orthorhombic AuCOCl (space group #63) by ML-r2SCAN+rVV10 → conduction-band effective mass 1.0 m_0
Ag6NiAu (space group Pm-3) by ML-r2SCAN → formation energy 0.1 eV atom⁻¹